| Compound | Method | Remark | Work of separation [J/m²] |
|---|---|---|---|
| InGaP2 (112) [zincblende (110)]/CrO2 (110) interface | ML-r²SCAN+rVV10 | this method failed a lab check | 1.53 |
| P-62m Pd2Si(10-10) on Cmc21 MoP2(010) | ML-r²SCAN+rVV10 | this method failed a lab check | 2.10 |